Estimates from a network trained on simulations for known or invented materials (not calculations).

Zn6Co(010) slab (space group Cmmm) / ML-RPBE / DFT (RPBE) adsorption energy for H*: 0.01 eV
Fe5Si7 (space group C2/m), (001) surface / ML-RPBE / DFT (RPBE) adsorption energy for H*: -0.41 eV
TlBiBa2(0001) slab (space group R3m) / ML-RPBE / DFT (RPBE) adsorption energy for N*: 0.56 eV
Si3Sn8Au(11-20) slab (space group R3m) / an ML model of the study of adsorption in HSE06+D4 (starting from r2SCAN's structures) / E_ads of CO (HSE06+D4): -0.60 eV
elemental manganese(111) slab (space group Fm-3m) / ML-RPBE / DFT (RPBE) adsorption energy for S*: -2.22 eV
Nd5NSe4(31-2) slab (space group C2/m) / ML-RPBE / OOH adsorption energy using the revised PBE functional of Hammer, Hansen and Nørskov: 1.94 eV
Pt3IrFe3NbTiTa(-111) slab (space group P-1) / ML-RPBE / COOH adsorption energy using the revised PBE functional of Hammer, Hansen and Nørskov: -1.42 eV
Al2AgCo(105) slab (space group P4/mmm) / ML-r²SCAN / r²SCAN adsorption energy of NH3: -0.79 eV
Zr4MnN2 (space group Cmcm), (010) surface / ML-r²SCAN / DFT-r2SCAN adsorption energy of atomic nitrogen: -2.57 eV
Pd2Cu7Cr2Zn16(001) slab (space group I4mm) / ML-RPBE / DFT (RPBE) adsorption energy for H*: 0.17 eV
Au12Hf28Si2C21(-113) slab (space group P-1) / an ML model of the study of adsorption in HSE06 (starting from r2SCAN's structures) / HSE06 ΔE_ads(H): -0.85 eV
Ni2LaAs2(011) slab (space group Imm2) / ML-RPBE / NH3 adsorption energy using the revised PBE functional of Hammer, Hansen and Nørskov: -0.56 eV
PtCa2La(010) slab (space group Cmcm) / an ML model of the study of adsorption in HSE06+D4 (starting from r2SCAN's structures) / HSE06-D4 E_ad of F: -3.09 eV
Fe2Pd(0001) slab (space group P63/mmc) / ML-RPBE / DFT (RPBE) adsorption energy for N*: 0.02 eV
Co7Re9(110) slab (space group Pm-3m) / ML-r²SCAN / DFT-r2SCAN adsorption energy of atomic sulfur: -2.96 eV
BaLi2ZnNi2F12 (space group P42nm), (210) surface / an ML model of the study of adsorption in HSE06+D4 (starting from r2SCAN's structures) / E_ads of CO (HSE06+D4): -0.76 eV